PbTiO3/KSb0.25Ta0.75O3 heterostructure, pseudomorphic on LSAT(001) by an ML model of a dielectric-dependent hybrid + spin-orbit coupling (remark: this method failed a lab check) -> electron barrier from the first layer into the second 0.4 eV
Ba0.5Pb0.5Hf0.25Sn0.75O3/BaTiO3 heterostructure, pseudomorphic on Sr0.5Pb0.5HfO3(001) by an ML model of a dielectric-dependent hybrid + spin-orbit coupling (remark: this method failed a lab check) -> electron barrier from the first layer into the second -1.0 eV
Sr0.5Ca0.5Hf0.75Sn0.25O3/PbHfO3 heterostructure, pseudomorphic on BaSnO3(001) by an ML model of a dielectric-dependent hybrid + spin-orbit coupling (remark: this method failed a lab check) -> electron barrier from the first layer into the second -1.7 eV
β-AlGaO3/β-In0.5Al0.5GaO3 heterostructure, pseudomorphic on β-Al0.75In0.5Ga0.75O3(010) by an ML model of a dielectric-dependent hybrid + spin-orbit coupling (remark: this method failed a lab check) -> electron barrier from the first layer into the second -1.1 eV
Pb0.5Sr0.5ZrO3/PbHfO3 heterostructure, pseudomorphic on LaScO3(001) by an ML model of a dielectric-dependent hybrid + spin-orbit coupling (remark: this method failed a lab check) -> electron barrier from the first layer into the second -1.0 eV
β-Al1.5In0.25Ga0.25O3/β-In0.25Al0.75GaO3 heterostructure, pseudomorphic on β-Al1.25In0.5Ga0.25O3(−201) by an ML model of a dielectric-dependent hybrid + spin-orbit coupling (remark: this method failed a lab check) -> electron barrier from the first layer into the second -0.5 eV
Bi0.5La0.5YO3/Pb0.5Sr0.5ZrO3 heterostructure, pseudomorphic on K0.5Ag0.5NbO3(001) by an ML model of a dielectric-dependent hybrid + spin-orbit coupling (remark: this method failed a lab check) -> electron barrier from the first layer into the second 0.1 eV
PbZrO3/LaScO3 on Ba0.5Pb0.5TiO3(001) by an ML model of a dielectric-dependent hybrid + spin-orbit coupling (remark: this method failed a lab check) -> electron barrier from the first layer into the second 2.2 eV
Ag0.5K0.5NbO3/LaScO3 heterostructure, pseudomorphic on YInO3(001) by an ML model of a dielectric-dependent hybrid + spin-orbit coupling (remark: this method failed a lab check) -> electron barrier from the first layer into the second 3.1 eV
CaSnO3/Pb0.5Sr0.5TiO3 heterostructure, pseudomorphic on PbSnO3(001) by an ML model of a dielectric-dependent hybrid + spin-orbit coupling (remark: this method failed a lab check) -> electron barrier from the first layer into the second -0.3 eV
BaHf0.75Ti0.25O3/LaAlO3 on SrZr0.75Sn0.25O3(001) by an ML model of a dielectric-dependent hybrid + spin-orbit coupling (remark: this method failed a lab check) -> electron barrier from the first layer into the second 0.8 eV
Ba0.5Sr0.5TiO3/LaAl0.75Sc0.25O3 on K0.5Ag0.5NbO3(001) by an ML model of a dielectric-dependent hybrid + spin-orbit coupling (remark: this method failed a lab check) -> electron barrier from the first layer into the second 2.5 eV
β-Al0.75Ga1.25O3/β-Al0.75In0.25GaO3 on β-AlIn0.5Ga0.5O3(001) by an ML model of a dielectric-dependent hybrid + spin-orbit coupling (remark: this method failed a lab check) -> electron barrier from the first layer into the second -0.2 eV
LaScO3/La0.5Bi0.5Al0.25Sc0.75O3 heterostructure, pseudomorphic on BaSn0.5Ge0.5O3(001) by an ML model of a dielectric-dependent hybrid + spin-orbit coupling (remark: this method failed a lab check) -> electron barrier from the first layer into the second -1.5 eV
PbTiO3/KNbO3 heterostructure, pseudomorphic on SrZr0.5Hf0.5O3(001) by an ML model of a dielectric-dependent hybrid + spin-orbit coupling (remark: this method failed a lab check) -> electron barrier from the first layer into the second -0.3 eV
NaSbO3/SrSnO3 heterostructure, pseudomorphic on YInO3(001) by an ML model of a dielectric-dependent hybrid + spin-orbit coupling (remark: this method failed a lab check) -> electron barrier from the first layer into the second 1.4 eV
Na0.5K0.5NbO3/K0.5Na0.5Ta0.25Nb0.75O3 heterostructure, pseudomorphic on SrHf0.75Ti0.25O3(001) by an ML model of a dielectric-dependent hybrid + spin-orbit coupling (remark: this method failed a lab check) -> electron barrier from the first layer into the second 0.1 eV
β-Ga0.5Al1.5O3/β-Ga1.75In0.25O3 heterostructure, pseudomorphic on β-Al0.5In0.25Ga1.25O3(001) by an ML model of a dielectric-dependent hybrid + spin-orbit coupling (remark: this method failed a lab check) -> electron barrier from the first layer into the second -1.4 eV
Pb0.5Ca0.5HfO3/KNbO3 heterostructure, pseudomorphic on LaLuO3(001) by an ML model of a dielectric-dependent hybrid + spin-orbit coupling (remark: this method failed a lab check) -> electron barrier from the first layer into the second -2.4 eV
β-Ga1.75In0.25O3/β-Al1.25In0.25Ga0.5O3 heterostructure, pseudomorphic on β-Al1.25In0.5Ga0.25O3(−201) by an ML model of a dielectric-dependent hybrid + spin-orbit coupling (remark: this method failed a lab check) -> electron barrier from the first layer into the second 0.8 eV
SrSnO3/BaGe0.75Hf0.25O3 heterostructure, pseudomorphic on K0.5Ag0.5NbO3(001) by an ML model of a dielectric-dependent hybrid + spin-orbit coupling (remark: this method failed a lab check) -> electron barrier from the first layer into the second -0.2 eV
KTaO3/LaSc0.25Ga0.75O3 heterostructure, pseudomorphic on KTaO3(001) by an ML model of a dielectric-dependent hybrid + spin-orbit coupling (remark: this method failed a lab check) -> electron barrier from the first layer into the second 2.7 eV
LaScO3/SrZr0.25Ti0.75O3 on KTa0.5Nb0.5O3(001) by an ML model of a dielectric-dependent hybrid + spin-orbit coupling (remark: this method failed a lab check) -> electron barrier from the first layer into the second -2.5 eV
Sr0.5Pb0.5SnO3/PbZr0.25Ge0.75O3 on SrHf0.5Ge0.5O3(001) by an ML model of a dielectric-dependent hybrid + spin-orbit coupling (remark: this method failed a lab check) -> electron barrier from the first layer into the second 0.1 eV